Predictions of a model fitted to DFT for possibly hypothetical materials (not calculations):

Calculations on the (100) surface of Ca₂Cd₃O₅ (I4̄m2, #119) (from the bulk band edges) with ML-HSE06 hybrid DFT yield an ionization potential (IP) of 5.42 eV.

Calculations on the (101) surface of silica (SiO₂) (P4₁2₁2, #92) (from the bulk band edges) with ML-r2SCAN meta-GGA yield an ionization potential (IP) of 9.04 eV.

Calculations on the (131) surface of ZnTi(SO₄)₃ (C222₁, #20) (from the bulk band edges) with ML-HSE06 hybrid DFT yield an ionization potential (IP) of 10.24 eV.

With ML-HSE06 hybrid DFT, we obtain for the (110) surface of NbV₃As₂O₁₅ (C2/c, #15) (from the bulk band edges) an ionization potential (IP) of 10.45 eV.

With ML-r2SCAN+rVV10, we obtain for the (101) surface of rubidium tetrathiotungstate (Rb₂WS₄) (Pnma, #62) (from the bulk band edges) an ionization potential (IP) of 5.54 eV.

Calculations on the (011) surface of Sm7Mn9O28 (Pm) (from the bulk band edges) with ML-HSE06 hybrid DFT (remark: 4f levels left out) yield an ionization potential (IP) of 6.58 eV.

Calculations on the (0001) surface of BaMoOCl₄ (P3, #143) (from the bulk band edges) with ML-r2SCAN+U yield an ionization potential (IP) of 6.91 eV.

Calculations on the (110) surface of Cd₄Si₂Ag₉P₂₇ (I4₁/a, #88) (from the bulk band edges) with ML-r2SCAN meta-GGA yield an ionization potential (IP) of 5.17 eV.

With ML-r2SCAN+U, we obtain for the (001) surface of PbSr₂Mn₂Si₄O₁₄ (C2, #5) (from the bulk band edges) an ionization potential (IP) of 4.66 eV.

Calculations on the (011̄3) surface of Gd₃In₅O₁₂ (P3̄m1, #164) (from the bulk band edges) with ML-HSE06 hybrid DFT yield an ionization potential (IP) of 6.68 eV.

With ML-HSE06 hybrid DFT, we obtain for the (010) surface of Cu2VO3(AsO4) (Cm) (from the bulk band edges) an ionization potential (IP) of 8.65 eV.

Calculations on the (0001) surface of RbSmSe₂ (R3̄m, #166) (from the bulk band edges) with ML-HSE06 hybrid DFT (remark: 4f levels left out) yield an ionization potential (IP) of 2.12 eV.